{"compound": "NaRbGe2Cl6", "space_group": "R3", "method": "ML-r2SCAN with spin–orbit coupling", "spin splitting of the valence band [meV]": 0.1}
{"compound": "C12H7FeSbO3S3", "space_group": "P21", "method": "ML-r2SCAN with spin–orbit coupling", "spin splitting of the valence band [meV]": 3.1}